Estimates from a network trained on simulations for real and hypothetical materials (not calculations)

ML-r2SCAN predicts that a (010)-oriented surface of KHfON [Pca2_1] has a VBM depth below vacuum of 2.63 eV.

ML-r2SCAN predicts that a (010)-oriented surface of Ca18Y4AmZnO28 [Pc] has a VBM depth below vacuum of 3.94 eV.